Calculated results with some random noise added

At the approximate r2SCAN level, the -4 state of Mg on Sc moving with a neighbouring V_Sc in Sc2O3 (bixbyite) (remark: The guest and the vacancy have formal charges of one sign, so they may repel, and be kept together only by the definition) shows a kinetic barrier to long-range diffusion (in all three dimensions) of 2.67 eV.
At the approximate r2SCAN level, Al_int(+3) in crystalline InGaZnO4, with Ga and Zn ordered in rows (remark: r2SCAN's barrier changed by +0.46 eV from the smaller supercell to the larger, so it may not be converged in the cell's size; In r2SCAN a form with the displaced host atom further from the guest, or the host further rearranged, lies up to 0.2 eV below the lowest compact form) shows a kinetic barrier to long-range diffusion (along [0 1 0]) of 1.86 eV.
According to approximate r2SCAN, Mn migration by the interstitial mechanism in ZnS in F-43m (zinc-blende, charge +2, unpaired electrons: 5) has a diffusion barrier (in all three dimensions) of 0.53 eV.
At the approximate r2SCAN level, interstitial N in charge state -1 in fluorite CaF2 (unpaired electrons: 2) shows a rate-limiting migration barrier (in all three dimensions) of 0.9 eV.
At the approximate r2SCAN level, Se-site Cl with an adjacent Se vacancy in the +1 charge state in ZnSe (zinc-blende) shows a migration barrier (in all three dimensions) of 2 eV.
At the approximate r2SCAN level, Cr(Ti) diffusing via V(Ti) in TiN (rock-salt) (remark: The lowest form has the vacancy as far from the guest as the definition allows, so they may repel, and be kept together only by the definition) shows a diffusion barrier (in all three dimensions) of 4.05 eV.
According to approximate r2SCAN, molybdenum migration by the interstitial mechanism in WSe2 in P63/mmc (bulk 2H, charge +1, unpaired electrons: 5) has a migration barrier (within the (0 0 1) plane) of 0.19 eV.
According to approximate HSE06, migration of interstitial Cu in AlAs in F-43m (zinc-blende, charge +1) has a migration enthalpy (in all three dimensions) of 0.07 eV.
At the approximate r2SCAN level, interstitial Mo in charge state +2 in Si2N2O in Cmc21 (orthorhombic, unpaired electrons: 4) shows an energy barrier for diffusion (excluding formation) (along [0 0 1]) of 0.72 eV.
At the approximate r²SCAN level, diffusion of interstitial vanadium in monoclinic HfO2 in P21/c, monoclinic (q = +2, unpaired electrons: 3) shows a migration barrier (along [1 0 1]) of 2.85 eV.
According to approximate r2SCAN, the W_Sn-V_Sn pair with charge -2 in rutile SnO2 has an activation energy for migration (along [0 0 1]) of 3.8 eV.
At the approximate r2SCAN level, Mg_Al–V_Al pair in Al in Fm-3m (fcc) shows a diffusion barrier (in all three dimensions) of 0.47 eV.
According to approximate r2SCAN, interstitial beryllium diffusion in Si in Fd-3m (diamond-cubic, charge +2) (remark: The lowest form's or the saddle's largest moves, in the smaller cell and then in HSE06, add up to over 0.8 Å, so HSE06's value is less sure) has a migration barrier (in all three dimensions) of 0.11 eV.
At the approximate r2SCAN level, interstitial N diffusion in Rh in Fm-3m (fcc) shows a long-range migration barrier (in all three dimensions) of 1.15 eV.
At the approximate r2SCAN level, Zr on Ni moving with a neighbouring V_Ni in Ni (fcc) shows a migration energy (in all three dimensions) of 1.28 eV.
At the approximate r2SCAN level, H interstitial in charge state -1 in rhombohedral YOF shows a rate-limiting migration barrier (in all three dimensions) of 1.6 eV.
According to approximate r2SCAN, Sb_i in charge state +5 in anatase TiO2 (remark: In r2SCAN a form with the displaced host atom further from the guest, or the host further rearranged, lies up to 0.4 eV below the lowest compact form) has a migration energy (in all three dimensions) of 1.87 eV.
At the approximate r2SCAN level, Zn migration by the interstitial mechanism in HfZrO4 in Pc (ordered ferroelectric, charge 0) shows a migration barrier (along [1 0 0]) of 1.58 eV.